# A fitted model's guesses (not simulated directly)

ML-r2SCAN meta-GGA run on BaLaAl₂Ge₂ (No. 164) finished: elastic constant (C33) = 104 GPa
ML-r2SCAN+rVV10 run on RbTlAg₂F₆ (No. 146) finished: hole mass (in the ab plane) = 8 m_e
ML-r2SCAN+U run on Sr₂RhO₄ (distrontium rhodate) (No. 139) finished: vibrational free energy (600 K) = -86 meV/atom
ML-r2SCAN+rVV10 run on In₂CdSnTe₂S₂ (No. 42) finished: mean sound speed = 1.8 km/s
ML-r2SCAN meta-GGA run on CuVF₆ (No. 139) finished: isochoric specific heat at 298 K = 0.72 J/(g K)
ML-r2SCAN meta-GGA run on BaNiPtAl₅ (No. 44) finished: reflectance (450 nm) = 51 %
ML-r2SCAN meta-GGA run on Be₅Rh₂C₄(310) surface (No. 8) finished: tensile surface stress averaged over directions = 1.5 N/m
ML-r2SCAN meta-GGA run on Sc₃ZnSb₈ (No. 156) finished: states at the Fermi level = 0.33 per eV per atom
ML-r2SCAN+rVV10 with HSE06 band edges run on tetragonal ZnP₂ (001)/hexagonal MoTe₂ (0001) finished: conduction offset (film less substrate) = 1.0 eV
ML-r2SCAN meta-GGA run on Co₂Al₂Sn (No. 164) finished: transverse sound speed = 3.5 km/s
ML-HSE06 hybrid DFT run on YFe₂Co₃Rh₂O₁₂ (No. 187) finished: predicted band gap with spin-orbit coupling = 2.0 eV
ML-r2SCAN and HSE06 run on Fr₂TlFeRhF₈ (No. 1) finished: strongest infrared line's intensity = 474 km/mol
ML-r2SCAN meta-GGA run on AlIr3 (Cmmm) finished: mean interband ε2 from 800 to 2500 nm = 46
ML-r2SCAN+rVV10 run on Ca₂Sn₃Se₈ (No. 12) finished: predicted gap slope with log volume = -0.3 eV
ML-r2SCAN meta-GGA run on Pd₃Zn₄Ni₂ (No. 12) finished: longitudinal sound speed = 4.8 km/s
ML-r2SCAN meta-GGA run on GdTaSi₄Ni₂C (No. 139) finished: interband ε2 (1.25 eV) = 22
ML-r2SCAN meta-GGA run on O₂CoAl₁₀(001) surface (No. 139) finished: tensile surface stress averaged over directions = 1.6 N/m
ML-r2SCAN shifted to the HSE06 gap run on LiPaGeO₅ (No. 164) finished: efficiency of an ideal solar cell 0.5 μm thick by direct absorption = 0 %
ML-r2SCAN+U run on CrTlO₃ (No. 167) finished: mean phonon frequency = 336 cm-1
ML-r2SCAN+U run on BaCr₂PaO₈ (No. 2) finished: mean field temperature = 36 K
ML-r2SCAN meta-GGA run on V₆Cr₅Al (No. 71) (remark: probably metallic, and in good metals electrons carry most of the heat) finished: minimum lattice thermal conductivity = 1.2 W/(m K)
ML-r2SCAN+U run on YAlO(PO₄) (No. 15) finished: isochoric specific heat at 298 K = 0.58 J/(g K)
ML-r2SCAN+rVV10 run on BaAlAgSe₂S (No. 63) finished: hole density of states mass = 1.3 m_e
ML-r2SCAN+rVV10 run on CuPd (110) bonded to Bi₂O₃ (010) (remark: this method failed a lab check) finished: contact angle = 120 degrees